README: all listed values are machine-learned estimates of what the stated method would give and should not be cited as calculations or measurements. Some random noise has been added.

The ML-DFT (r2SCAN) prediction for the interface segregation energy (lowest-energy interface site minus semiconductor bulk site) of Zn at a site normally held by Si at the interface of Ti on SiGe(110) (remark: an idealized interface) is -1.4 eV.
For a system consisting of the Cd (hcp)/Si(001) interface with P at a site normally held by Si (remark: an idealized interface), the ML-DFT (r2SCAN) dopant segregation energy is about -1.24 eV.
Checked the ML-r2SCAN+rVV10 interfacial work of separation (both surfaces relaxed, impurity retained by the one that binds it more strongly) for Pt(111) on rhombohedral oxyfluoride-structured YOF(0001) with 3.5e14 S atoms per square centimetre where the two meet (remark: this method failed a lab check: a work of adhesion's change between two substrates) and got about 0.29 J m-2.
Question: For H on O's site next to interstitial Au in rutile TiO2 (P42/mnm), what is the pair binding energy (neutral defects, energy cost of separating the pair) in ML-hybrid DFT (HSE06)? Answer: 1.4 eV.
If you need the relaxed work of separation (impurity left on the energetically preferred surface) for the Cu3Au(111)/rock salt-structured SrO(001) junction incorporating Mg at a coverage of 2/3 ML (remark: this method failed a lab check: a work of adhesion's change between two substrates), ML-r2SCAN+rVV10 gives 1.32 J m-2.
We consider the complex formed by a carbon-on-sulfur substitution and an oxygen interstitial defect in cubic zinc monosulfide, for which the ML-hybrid DFT (HSE06) binding energy (positive if they attract) (between neutral defects) is 3.3 eV.
The ML-hybrid DFT (HSE06) functional places the total vacancy-dopant binding energy for the vacancy-centred CIn3V cluster in α-germanium (remark: all defects neutral) at about 3.1 eV.
In this work, the relaxed film-substrate work of separation for the CuZn(110)/HfO2(111) (baddeleyite type) interface with Cl at 12.3 atoms per nm² (remark: not checked against measurements) at the ML-DFT (r2SCAN) level is 0.54 J m-2.
ML-DFT (r2SCAN) bulk-to-interface segregation energy for PdSi (MnP type) on SiGe(110) with one As atom in place of a host Si atom at the interface (remark: an idealized interface): about -1.0 eV.
